YSc2Ir9 (R-3m); ML-r2SCAN; interband ε$_2$ at 1.5 eV: 43.2
monoclinic Pd$_2$VTe$_6$ (C2/m, monoclinic); ML-r2SCAN; interband ε$_2$ at 1.5 eV: 23.6
cubic Ta$_2$CrFeSn$_2$Pt$_2$ (F$\bar{4}$3m, cubic); ML-r2SCAN; interband ε$_2$ at 1.5 eV: 17.1
tetragonal Pd$_7$InP$_2$Te$_2$ (I4/mmm, tetragonal); ML-r2SCAN; interband ε$_2$ at 1.5 eV: 37.4
monoclinic In$_5$BiSe (C2/m, monoclinic); ML-r2SCAN; interband ε$_2$ at 1.5 eV: 36.4
Ba2Ni2ScAs (P-6m2); ML-r2SCAN+rVV10; interband ε$_2$ at 1.5 eV: 13.2
Na15Sn4 (I-43d); ML-r2SCAN; interband ε$_2$ at 1.5 eV: 17.4
tetragonal HfZn$_2$SnGa (P4/nmm, tetragonal); ML-r2SCAN; interband ε$_2$ at 1.5 eV: 32.9
hexagonal Nb$_9$PdAs$_7$ (P$\bar{6}$, hexagonal); ML-r2SCAN; interband ε$_2$ at 1.5 eV: 29.1
tetragonal Sr$_2$Pt$_4$AgAl$_3$ (P$\bar{4}$m2, tetragonal); ML-r2SCAN; interband ε$_2$ at 1.5 eV: 20.2
monoclinic ZrPtZn$_3$ (P2$_1$/m, monoclinic); ML-r2SCAN; interband ε$_2$ at 1.5 eV: 27.1
cubic RuRh$_2$In (Im$\bar{3}$m, cubic); ML-r2SCAN; interband ε$_2$ at 1.5 eV: 45.5
tetragonal Ca$_2$Ge$_7$Pd$_2$Ru (I4/mmm, tetragonal); ML-r2SCAN; interband ε$_2$ at 1.5 eV: 25.6
tetragonal NaRe$_2$O$_6$ (P4/mmm, tetragonal); ML-r2SCAN; interband ε$_2$ at 1.5 eV: 1.26
cubic InCr$_2$Te$_4$ (Fd$\bar{3}$m, cubic); ML-r2SCAN; interband ε$_2$ at 1.5 eV: 5.98
monoclinic Au$_3$Zn$_7$ (C2/m, monoclinic); ML-r2SCAN; interband ε$_2$ at 1.5 eV: 22.7
Ag12Si3Ga (P4/mmm); ML-r2SCAN; interband ε$_2$ at 1.5 eV: 14.4
triclinic PdGe$_{12}$Si$_{16}$P$_3$ (P1, triclinic); ML-r2SCAN; interband ε$_2$ at 1.5 eV: 6.7
hexagonal Ga$_6$Al$_2$Si (P$\bar{6}$2m, hexagonal); ML-r2SCAN; interband ε$_2$ at 1.5 eV: 51.3
trigonal Pt$_2$AuZn$_7$ (P3m1, trigonal); ML-r2SCAN; interband ε$_2$ at 1.5 eV: 19.4
cubic Co$_2$PtTe$_4$ (Fd$\bar{3}$m, cubic); ML-r2SCAN; interband ε$_2$ at 1.5 eV: 18.9
monoclinic Al$_6$V$_2$In$_3$Ru (C2/m, monoclinic); ML-r2SCAN; interband ε$_2$ at 1.5 eV: 27.5
orthorhombic Cr$_3$PSe$_2$ (Immm, orthorhombic); ML-r2SCAN; interband ε$_2$ at 1.5 eV: 10.2
orthorhombic Ca$_2$Zn$_5$Pd (Cmcm, orthorhombic); ML-r2SCAN; interband ε$_2$ at 1.5 eV: 24.9